CaScCF (space group Cmme, no. 67) | ML-r2SCAN | enthalpy of formation -1.79 eV atom⁻¹
LuScO$_3$ (lutetium scandate) (space group R$\bar{3}$, no. 148) | ML-r2SCAN | enthalpy of formation -3.83 eV atom⁻¹
CsLi$_2$Ge$_2$SbP$_2$ (space group P2$_1$/c, no. 14) | ML-r2SCAN | enthalpy of formation -0.43 eV atom⁻¹
Zr$_2$TiAl (space group P4/mmm, no. 123) | ML-r2SCAN | enthalpy of formation -0.25 eV atom⁻¹
ZnRh$_2$Se$_4$ (space group C2/m, no. 12) | ML-r2SCAN | enthalpy of formation -0.48 eV atom⁻¹
TiPd$_3$In (space group C2/m, no. 12) | ML-r2SCAN | enthalpy of formation -0.60 eV atom⁻¹
Cu$_6$S$_5$ (space group C2/m, no. 12) | ML-optB86b-vdW | enthalpy of formation -0.21 eV atom⁻¹
Y$_4$SnTe$_2$S (space group Imma, no. 74) | ML-r²SCAN+rVV10 | enthalpy of formation -1.61 eV atom⁻¹